# Estimates from a network trained on simulations for real and hypothetical materials

an ML model of the study of a defect (r2SCAN+rVV10, against HSE06's band edges) run on Tl2Mg3Cl8 [C2/m], S on Cl's site (remark: further charges may be stable) finished: defect formation enthalpy at mid-gap EF under the growth conditions most favourable to the defect = 0.43 eV
ML-r2SCAN with HSE06 band edges run on Ta9VO25 [No. 82], substitutional W on the Ta site, at the defect's most favorable μ limit (remark: further charges may be stable) finished: ΔHf (EF = E_VBM + Eg/2) = -0.46 eV
ML-r2SCAN with HSE06 band edges run on Sr3In2N4 [C2/c], Au on In's site, in the growth that favours it most (remark: further charges may be stable) finished: ΔHf (EF = E_VBM + Eg/2) = 2.80 eV
ML-r2SCAN with HSE06 band edges run on Lu4Hf3O12 [No. 2], substitutional Nb on the Hf site, at the defect's most favorable μ limit (remark: further charges may be stable) finished: ΔHf (EF = E_VBM + Eg/2) = 0.30 eV
ML-r2SCAN with HSE06 band edges run on BiAl2S4 [No. 126], substitutional P on the S site, at the defect's most favorable μ limit (remark: further charges may be stable) finished: ΔHf (EF = E_VBM + Eg/2) = 0.99 eV
an ML model of the study of a defect (r2SCAN+rVV10, against HSE06's band edges) run on TlCeSe2 [R-3m], interstitial H (remark: further charges may be stable) finished: defect formation enthalpy at mid-gap EF under the growth conditions most favourable to the defect = 1.48 eV
ML-r2SCAN with HSE06 band edges run on La3AlO6 [No. 148], substitutional Pd on the Al site, at the defect's most favorable μ limit (remark: further charges may be stable) finished: ΔHf (EF = E_VBM + Eg/2) = 0.43 eV
an ML model of the study of a defect (r2SCAN, against HSE06's band edges) run on MgHgSi2As4 [No. 82], C at an interstitial site (remark: further charges may be stable) finished: defect formation enthalpy at mid-gap EF under the growth conditions most favourable to the defect = 4.01 eV
an ML model of the study of a defect (r2SCAN, against HSE06's band edges, with one trapped carrier's self-interaction removed) run on WO3 (tungsten trioxide) [No. 57], substitutional Nb on the W site (remark: further charges may be stable) finished: defect formation enthalpy at mid-gap EF under the growth conditions most favourable to the defect = 1.36 eV
ML-r2SCAN with HSE06 band edges run on Al2SnSe [No. 122], Sn interstitial, at the defect's most favorable μ limit (remark: further charges may be stable) finished: ΔHf (EF = E_VBM + Eg/2) = 2.62 eV
ML-r2SCAN with HSE06 band edges run on CaScAlSiO6 [C2], F on O's site, in the growth that favours it most (remark: further charges may be stable) finished: ΔHf (EF = E_VBM + Eg/2) = -0.13 eV
ML-r2SCAN with HSE06 band edges run on Rb5SiAs3 [Pnma], Si vacancy, in the growth that favours it most (remark: further charges may be stable) finished: ΔHf (EF = E_VBM + Eg/2) = 0.71 eV